1. Mg0.0625Zn0.9375O/GaN on GaN(0001): ML-HSE06 + SOC predicted second layer's gap 3.0 eV
2. RbBiTe2 in I4/mcm: ML-r2SCAN + SOC valence spin splitting coefficient α 0.000 eV Å
3. LaYV2O8 in I-4m2: ML-DFT-r2SCAN electron density of states mass 1.2 m_e
4. WV3O9 in Cc: ML-r2SCAN+U Curie Weiss temperature 103 K
5. Ra2CaGeO in P4/mmm: ML-r2SCAN+rVV10 permittivity at 633 nm (ε2) 10
6. KBiW2O8 in C2/c, (110) surface, from the bulk band edges: ML-DFT-HSE06 electron affinity 3.2 eV
7. Ni4AsSe2S in P2/m: ML-r2SCAN+rVV10 states at Fermi level 0.6 per eV per atom
8. NaPtIrO6 in P-31c: ML-DFT-r2SCAN spin polarisation at Fermi level 43 %